Compound; Functional; Remark; Result
AlAs0.25Sb0.75/Zn0.75Cd0.25S0.5Te0.5 heterostructure on InP(001); ML-HSE06 + spin-orbit coupling; this method failed a lab check; VBO (AlAs0.25Sb0.75 relative to Zn0.75Cd0.25S0.5Te0.5) 0.8 eV
Al0.1875Ga0.8125As0.25P0.75/Al0.25Ga0.75P heterostructure on Si0.25Ge0.75(001); ML-HSE06 + spin-orbit coupling; this method failed a lab check; VBO (Al0.1875Ga0.8125As0.25P0.75 relative to Al0.25Ga0.75P) 0.1 eV
In0.5Al0.5As/AlAs0.6875Sb0.3125 on In0.75Al0.25As(001); ML-HSE06 + spin-orbit coupling; this method failed a lab check; VBO (In0.5Al0.5As relative to AlAs0.6875Sb0.3125) -0.2 eV
AlAs0.8125P0.1875/In0.4375Al0.5Ga0.0625As heterostructure on GaAs(001); ML-HSE06 + spin-orbit coupling; this method failed a lab check; VBO (AlAs0.8125P0.1875 relative to In0.4375Al0.5Ga0.0625As) -0.5 eV
GaSb/CdSe heterostructure on GaSb(001); ML-HSE06 + spin-orbit coupling; this method failed a lab check; VBO (GaSb relative to CdSe) 1.4 eV
InAs0.75P0.25/In0.25Al0.25Ga0.5As heterostructure on GaAs(001); ML-HSE06 + spin-orbit coupling; this method failed a lab check; VBO (InAs0.75P0.25 relative to In0.25Al0.25Ga0.5As) 0.2 eV
GaP0.5Sb0.5/In0.0625Al0.9375As0.0625P0.9375 heterostructure on AlAs0.0625P0.9375(001); ML-HSE06 + spin-orbit coupling; this method failed a lab check; VBO (GaP0.5Sb0.5 relative to In0.0625Al0.9375As0.0625P0.9375) 1.6 eV
In0.8125Ga0.1875As0.8125Sb0.1875/Al0.5625Ga0.4375Sb heterostructure on In0.125Al0.875Sb(001); ML-HSE06 + spin-orbit coupling; this method failed a lab check; VBO (In0.8125Ga0.1875As0.8125Sb0.1875 relative to Al0.5625Ga0.4375Sb) -0.1 eV
In0.9375Ga0.0625As0.25P0.75/Al0.6875Ga0.3125As heterostructure on GaAs(001); ML-HSE06 + spin-orbit coupling; this method failed a lab check; VBO (In0.9375Ga0.0625As0.25P0.75 relative to Al0.6875Ga0.3125As) 0.2 eV
Si0.09375Ge0.8125Sn0.09375/Si heterostructure on Si0.34375Ge0.65625(001); ML-HSE06 + spin-orbit coupling; this method failed a lab check; VBO (Si0.09375Ge0.8125Sn0.09375 relative to Si) 0.8 eV
Al0.5625Ga0.4375As/Hg0.0625Mg0.9375S0.9375Te0.0625 heterostructure on In0.5Al0.5P(110); ML-HSE06 + spin-orbit coupling; this method failed a lab check; VBO (Al0.5625Ga0.4375As relative to Hg0.0625Mg0.9375S0.9375Te0.0625) 1.5 eV
GaP/In0.4375Al0.5625As0.1875Sb0.8125 heterostructure on GaSb(001); ML-HSE06 + spin-orbit coupling; this method failed a lab check; VBO (GaP relative to In0.4375Al0.5625As0.1875Sb0.8125) -0.2 eV
ZnS/In0.5625Al0.4375P heterostructure on GaAs(001); ML-HSE06 + spin-orbit coupling; this method failed a lab check; VBO (ZnS relative to In0.5625Al0.4375P) -0.7 eV
GaAs0.5625Sb0.4375/Si0.5Ge0.4375Sn0.0625 heterostructure on In0.8125Al0.1875As(001); ML-HSE06 + spin-orbit coupling; this method failed a lab check; VBO (GaAs0.5625Sb0.4375 relative to Si0.5Ge0.4375Sn0.0625) -0.1 eV
In0.375Al0.625As/ZnS0.25Se0.0625Te0.6875 heterostructure on GaSb(001); ML-HSE06 + spin-orbit coupling; this method failed a lab check; VBO (In0.375Al0.625As relative to ZnS0.25Se0.0625Te0.6875) 0.0 eV
GaAs/InAs heterostructure on In0.3125Ga0.6875As(001); ML-HSE06 + spin-orbit coupling; this method failed a lab check; VBO (GaAs relative to InAs) -0.1 eV
Zn0.5625Cd0.4375Se/In0.625Ga0.375As0.125P0.875 on Zn0.625Cd0.375Se(001); ML-HSE06 + spin-orbit coupling; this method failed a lab check; VBO (Zn0.5625Cd0.4375Se relative to In0.625Ga0.375As0.125P0.875) -0.5 eV
Si0.5625Ge0.40625Sn0.03125/Si0.1875Ge0.8125 heterostructure on Si(001); ML-HSE06 + spin-orbit coupling; this method failed a lab check; VBO (Si0.5625Ge0.40625Sn0.03125 relative to Si0.1875Ge0.8125) -0.3 eV
In0.4375Al0.5625As/In0.3125Al0.3125Ga0.375As heterostructure on AlAs(110); ML-HSE06 + spin-orbit coupling; this method failed a lab check; VBO (In0.4375Al0.5625As relative to In0.3125Al0.3125Ga0.375As) -0.1 eV
Hg0.3125Cd0.25Mg0.4375S0.6875Se0.3125/In0.1875Al0.8125As0.375Sb0.625 heterostructure on Hg0.25Mg0.75Se(001); ML-HSE06 + spin-orbit coupling; this method failed a lab check; VBO (Hg0.3125Cd0.25Mg0.4375S0.6875Se0.3125 relative to In0.1875Al0.8125As0.375Sb0.625) -1.5 eV
In0.8125Ga0.1875As/Zn0.75Mg0.25S0.125Te0.875 heterostructure on Zn0.125Cd0.875Se(001); ML-HSE06 + spin-orbit coupling; this method failed a lab check; VBO (In0.8125Ga0.1875As relative to Zn0.75Mg0.25S0.125Te0.875) 0.3 eV
InAs/In0.6875Al0.3125As on InP0.75Sb0.25(001); ML-HSE06 + spin-orbit coupling; this method failed a lab check; VBO (InAs relative to In0.6875Al0.3125As) 0.1 eV
ZnS/Hg0.1875Zn0.5625Mg0.25S heterostructure on Ge(001); ML-HSE06 + spin-orbit coupling; this method failed a lab check; VBO (ZnS relative to Hg0.1875Zn0.5625Mg0.25S) 0.2 eV
AlAs/In0.25Al0.75Sb heterostructure on Al0.8125Ga0.1875Sb(001); ML-HSE06 + spin-orbit coupling; this method failed a lab check; VBO (AlAs relative to In0.25Al0.75Sb) -0.5 eV
InAs0.625P0.375/In0.0625Al0.1875Ga0.75As0.75P0.25 heterostructure on InP(001); ML-HSE06 + spin-orbit coupling; this method failed a lab check; VBO (InAs0.625P0.375 relative to In0.0625Al0.1875Ga0.75As0.75P0.25) -0.1 eV
In0.0625Ga0.9375As0.625Sb0.375/GaAs0.8125P0.1875 heterostructure on InP(110); ML-HSE06 + spin-orbit coupling; this method failed a lab check; VBO (In0.0625Ga0.9375As0.625Sb0.375 relative to GaAs0.8125P0.1875) 0.2 eV
In0.125Al0.3125Ga0.5625N/In0.25Al0.4375Ga0.3125N heterostructure on GaN(0001); ML-HSE06 + spin-orbit coupling; this method failed a lab check; VBO (In0.125Al0.3125Ga0.5625N relative to In0.25Al0.4375Ga0.3125N) -0.1 eV
Hg0.4375Zn0.5625S0.5Se0.5/ZnSe0.8125Te0.1875 heterostructure on ZnSe0.8125Te0.1875(110); ML-HSE06 + spin-orbit coupling; this method failed a lab check; VBO (Hg0.4375Zn0.5625S0.5Se0.5 relative to ZnSe0.8125Te0.1875) -0.2 eV
Si0.34375Ge0.65625/In0.1875Al0.5625Ga0.25As0.375Sb0.625 heterostructure on GaAs(001); ML-HSE06 + spin-orbit coupling; this method failed a lab check; VBO (Si0.34375Ge0.65625 relative to In0.1875Al0.5625Ga0.25As0.375Sb0.625) -0.3 eV
In0.125Ga0.875Sb/Al0.5Ga0.5As heterostructure on In0.6875Ga0.3125P(001); ML-HSE06 + spin-orbit coupling; this method failed a lab check; VBO (In0.125Ga0.875Sb relative to Al0.5Ga0.5As) 1.3 eV
Si0.03125Ge0.96875/Ge heterostructure on Si(001); ML-HSE06 + spin-orbit coupling; this method failed a lab check; VBO (Si0.03125Ge0.96875 relative to Ge) 0.0 eV
In0.8125Ga0.1875As/In0.25Al0.1875Ga0.5625As0.875Sb0.125 heterostructure on InP(001); ML-HSE06 + spin-orbit coupling; this method failed a lab check; VBO (In0.8125Ga0.1875As relative to In0.25Al0.1875Ga0.5625As0.875Sb0.125) 0.0 eV